Calculated results with some random noise added

When one Si atom in place of a host Hf atom adjacent to Ti on the Hf sublattice in ferroelectric orthorhombic HfO2 is calculated with approximate HSE06 (remark: Si_Hf–Ti_Hf(-4) may not be converged), the location of ε(-3/-4) above the valence band edge is 5.69 eV.
When the C_Ga-In_Ga pair in wurtzite GaN is calculated with approximate HSE06, the Fermi-level-dependent binding energy at the conduction band's bottom is 0.24 eV.
When the B_Si-H_i pair in zinc-blende SiGe (an ordered alloy) is calculated with approximate HSE06 (remark: B_Si–H_i(0) can rearrange into a lower defect; B_Si(-1) can rearrange into a lower defect), the equilibrium binding energy at the conduction band's bottom is 0.04 eV.
When Ta substituting Zr and migrating via a Zr vacancy, q = -3 in ZrO2 (monoclinic) is calculated with approximate r2SCAN, the energy barrier for diffusion (excluding formation) (along [0 0 1]) is 3.14 eV.
When H_i, q = +1 in Si2N2O (orthorhombic) is calculated with approximate r2SCAN, the rate-limiting migration barrier (along [0 0 1]) is 1.28 eV.
We ran approximate r2SCAN on Ca hopping via vacancies in Sc2O3 (Ia-3) (bixbyite, on Sc's site, paired with a vacancy of Sc, charge -4) (remark: The guest and the vacancy have formal charges of one sign, so they may repel, and be kept together only by the definition) and found that its hopping barrier for long-range diffusion (in all three dimensions) is 2.73 eV.
We ran approximate HSE06 on Al at a Zn site next to a vacancy on the O site in InGaZnO4 (P2/m) (an ordered alloy) and found that its binding energy (positive if they attract) (Fermi level at mid-gap) is -0.89 eV.
When one Si atom in place of a host B atom adjacent to substitutional O on the N site in h-BN is calculated with approximate HSE06 (remark: O_N–Si_B(-2) may not be converged), the position of the 0/-2 level above the VBM is 5.55 eV.
When As-site S with an adjacent As vacancy carrying total charge +2 in AlAs (F-43m) (zinc-blende) is calculated with approximate r2SCAN (remark: The guest and the vacancy have formal charges of one sign, so they may repel, and be kept together only by the definition), the long-range migration barrier (in all three dimensions) is 2.54 eV.
We ran approximate r2SCAN on mobile interstitial W with charge +2 in SnO (P4/nmm) (tetragonal, unpaired electrons: 2) (remark: The search reached its limit of time before it had tried every likely hop, so a lower path is likelier than usual; r2SCAN's barrier changed by +0.36 eV from the smaller supercell to the larger, so it may not be converged in the cell's size; If the spin changes on the way, to 0 unpaired electrons, the barrier in r2SCAN could be as low as 2.15 eV; If the spin changes on the way, to 0 unpaired electrons, the barrier in HSE06 could be as low as 2.08 eV) and found that its hopping barrier for long-range diffusion (within the (0 0 1) plane) is 2.6 eV.
We ran approximate HSE06 on the Ga_Si-Sn_Si complex in Si-I and found that its binding energy (attraction positive) for Ga_Si(-1) + Sn_Si(0) + h⁺ → Ga_Si–Sn_Si(0) is 0.2 eV.
We ran approximate HSE06 on Al in place of one Y atom next to a Ge atom occupying an Y site in cubic Y2O3 (remark: the host may rearrange around Al_Y–Ge_Y(+3)) and found that its stabilization energy of the pair in Al_Y(+2) + Ge_Y(+1) → Al_Y–Ge_Y(+3) is 0.35 eV.
We ran approximate HSE06 on a complex of one Y atom in place of a host Ge atom and F on the O sublattice at nearest-neighbour separation in quartz-type GeO2 (remark: the host may rearrange around F_O–Y_Ge(+2); Y_Ge can rearrange into a lower defect; the host may rearrange around Y_Ge(+1)) and found that its binding energy (positive if they attract) (F_O(+1) + Y_Ge(+1) → F_O–Y_Ge(+2)) is 0.97 eV.
When vacancy-mediated Cl diffusion in ZrSiO4 (I41/amd) (zircon-type, on O's site, paired with a vacancy of O, charge +1) is calculated with approximate HSE06 (remark: At the highest saddle the closed shell isn't the lowest electronic state), the migration barrier (in all three dimensions) is 4.17 eV.
We ran approximate HSE06 on a complex of substitutional lanthanum on the hafnium sublattice and a Sr_Hf substitution in HfZrO4 (Pc) (an ordered alloy) (remark: the host may rearrange around La_Hf–Sr_Hf(+1)) and found that its transition level above valence band (+1/0) is 1.04 eV.
When the Ga_In-Ti_In complex in bixbyite In2O3 (Ia-3) is calculated with approximate HSE06, the transition level above valence band (+2/+1) is 0.21 eV.
We ran approximate HSE06 on N at a site normally held by S adjacent to substitutional Cl on the S site in bulk 2H-WS2 and found that its binding energy with pair and constituents neutral is 1.71 eV.
When interstitial W diffusion in AlN (P63mc) (wurtzite, charge +2, unpaired electrons: 2) is calculated with approximate r2SCAN, the rate-limiting migration barrier (within the (0 0 1) plane) is 1.86 eV.
We ran approximate r2SCAN on the Mn_Ti–V_Ti complex in TiN (Fm-3m) (rock-salt) and found that its migration energy (in all three dimensions) is 3.6 eV.
When As substituting for Te paired with a H atom at an interstitial site in zinc-blende CdTe (F-43m) is calculated with approximate HSE06, the neutral complex dissociation energy is 2.33 eV.
We ran approximate DFT (r2SCAN) on interstitial vanadium diffusion in ZnS (zinc sulfide) (F-43m, cubic) (zinc-blende, q=+2, unpaired electrons: 3) (remark: By the program's test, r2SCAN's top is a crossing of two electronic states, and not a smooth saddle) and found that its migration barrier for 3D diffusion is 1.38 eV.
When a nearest-neighbor pair of a Li interstitial and Al replacing a Si atom in α-quartz SiO2 (P3221) is calculated with approximate HSE06 (remark: some electrons of Al_Si–Li_i(-2) may be the host's own), the transition level above valence band (0/-2) is 7.81 eV.
When the nearest-neighbour pair of the Be-on-Ga substitution and N on the O sublattice in monoclinic Ga2O3 is calculated with approximate HSE06 (remark: Be_Ga–N_O(+4) has rearranged away from the named sites; Be_Ga–N_O(+4) may not be converged; the host may rearrange around Be_Ga–N_O(+3); the host may rearrange around Be_Ga–N_O(+4)), the +4/+3 level, VBM-referenced is 1.29 eV.
When a complex of Si replacing an Al atom and the Al vacancy in θ-Al2O3 is calculated with approximate HSE06 (remark: the host may rearrange around Si_Al–v_Al(0)), the reaction energy gain for Si_Al(+1) + v_Al(-1) → Si_Al–v_Al(0) is 0.54 eV.